Estimates for ideal, clean interfaces

crystal	functional	remark	work of separation [J m⁻²]
R3̄c neodymium aluminate (101̄4)/Fm3̄m lithium chloride (100)	estimated r2SCAN+rVV10	-	0.6
R-3 BaSnF6(01-12) on I41/a CaZnF4(001)	estimated r2SCAN+rVV10	-	0.78
P4/mmm MnPt(001) on Fm-3m KCl(100)	estimated r2SCAN+rVV10	this method failed a lab check: work of separation	0.5
P6/mmm titanium diboride (101̄1)/F4̄3m indium phosphide (110)	estimated r2SCAN+rVV10	this method failed a lab check: work of separation	1.75
Pna21 MgSiN2(010) on Pnma GdScO3(110)	estimated r2SCAN+rVV10	-	2.37
P4/mbm Nb3Si2(100) on P-62m CaAgAs(10-10)	estimated r2SCAN+rVV10	this method failed a lab check: work of separation	2.31
R3̄m Pt₃Te₄ (0001)/R3̄m RbLuS₂ (0001)	estimated r2SCAN+rVV10	this method failed a lab check: work of separation	0.34
Fm3̄m lanthanum dihydride (111)/Cmc2₁ Ag₂GeS₃ (100)	estimated r2SCAN+rVV10	this method failed a lab check: work of separation	1.93
Fd3̄m LiZn (100)/Fd3̄m dititanium carbide (100)	estimated r2SCAN+rVV10	-	2.63
P4/mmm NbIr(100) on P63/mmc ScTe(10-10)	estimated r2SCAN+rVV10	-	2.04
Im3̄m iron (110)/P4/mbm Nb₃B₂ (111)	estimated r2SCAN+rVV10	-	4.99
F-43m GaP(110) on I41/a CaWO4(001)	estimated r2SCAN+rVV10	-	0.61
Pnma Sb2Se3(100) on P-43m Cu3TaTe4(100)	estimated r2SCAN+rVV10	-	0.43
P6̄m2 tantalum nitride (101̄0)/P4₂/mnm manganese(II) fluoride (101)	estimated r2SCAN+rVV10	this method failed a lab check: work of separation	1.08
Fm-3m Co2MnSi(111) on I41md TaAs(103)	estimated r2SCAN+rVV10	-	3.36
Pnma IrGe (001)/R3̄m cadmium cyanamide (112̄0)	estimated r2SCAN+rVV10	this method failed a lab check: work of separation	1.14